Surrogate-model predictions

Calculations on the Be_Al-C_Al complex in α-Al2O3 with ML-estimated HSE06 yield a binding energy of the +3 complex of 0.58 eV.
With surrogate HSE06, we obtain for the Na_Ge-N_i pair in quartz-type GeO2 an energy released by the reaction Na_Ge(0) + N_i(+1) → Na_Ge–N_i(+1) of 3.34 eV.